Estimated by a model fitted to DFT

wurtzite GaN, O_i interstitial beside Fe at a Ga site / ML-predicted HSE06 (remark: shallow levels aren't counted) / ε(0/-2) above the valence band maximum 2.51 eV
4H-SiC, C on Si's site next to Pt on C's site / estimated HSE06 (remark: shallow levels aren't counted) / thermodynamic +1/0 level above the valence band 1.56 eV
monoclinic HfO2, Lu on Hf's site next to N on O's site / ML-HSE06 (remark: shallow levels aren't counted) / +3/+2 level relative to the VBM 1.52 eV